Neither calculated nor measured, every value below is a machine-learned model's estimate of what the named method would find. Some random noise has been added.

Checked the ML-hybrid DFT (HSE06) trap binding energy (last interstitial only, all species neutral, positive if trapped) for the complex formed when interstitial zinc joins the vacancy-centred Be2V cluster in Si and got about 3.9 eV.
In this work, the neutral-interstitial binding energy for cobalt at an interstitial site trapped by the vacancy-dopant cluster BV in germanium at the ML-hybrid DFT (HSE06) level is about 3.8 eV.
For a system consisting of Pt_{i}–Zr_{i} in zinc-blende Si0.5Ge0.5 (an ordered alloy), the ML-hybrid DFT (HSE06) binding energy (positive if they attract) (between neutral defects) is 1.31 eV.
Here the E$_{b}$ for neutral defects (energy released on pairing) for Cr at a substitutional site next to Ta at a substitutional site in Si-I is given by ML-hybrid DFT (HSE06) as 2.94 eV.
According to ML-hybrid DFT (HSE06), the stepwise interstitial binding energy for a single titanium interstitial held at a cluster of four Te substituted next to a vacancy in germanium (Ge) (remark: all defects neutral) equals about 1.3 eV.
Question: For the (Re_Ge–Cd_Ge) defect complex in zinc-blende GeSi (an ordered alloy), what is the association energy (neutral defects, positive if bound) in ML-hybrid DFT (HSE06)? Answer: about 0.68 eV.
Entry for a complex of one vacancy and two C and two Se on adjoining lattice sites in diamond-cubic Ge (Fd-3m): ML-hybrid DFT (HSE06) overall cluster binding energy (all species neutral, positive when more stable than the fully separated parts) = about 5.4 eV.
The entry for diamond cubic Si (Fd-3m, cubic) containing one silver atom in an interstitial position attached to a dopant-vacancy complex of composition Ga2V records the ML-hybrid DFT (HSE06) interstitial binding energy (relative to the existing neutral cluster and a distant neutral interstitial, positive if bound) as 3.88 eV.
